Machine-learning estimates, not calculations

Crystal	Method	Remark	Ideal work of separation (W_sep) [J m-2]
Im-3m Ta(110) on Fd-3m YNi2(100)	ML-estimated r2SCAN+rVV10	-	3.8
cubic HoTl(100)/H-phase Ti2AlN(0001)	ML-estimated r2SCAN+rVV10	-	3.3
hexagonal WC(11-20)/tetragonal MoO2(100)	ML-estimated r2SCAN+rVV10	-	3.9
I4/mmm In(110) on P42/mnm MoO2(101)	ML-estimated r2SCAN+rVV10	-	1.3
NaCl-type InTe(100)/trigonal PtS2(0001)	ML-estimated r2SCAN+rVV10	this method failed a lab check: work of separation	0.4
H-phase Ti2AlN(0001)/orthorhombic IrGe(011)	ML-estimated r2SCAN+rVV10	-	4.4
Pm-3m VTc(100) on Fm-3m LiF(100)	ML-estimated r2SCAN+rVV10	this method failed a lab check: work of separation	0.5
cubic RbBr(100)/cubic BAs(100)	ML-estimated r2SCAN+rVV10	-	0.4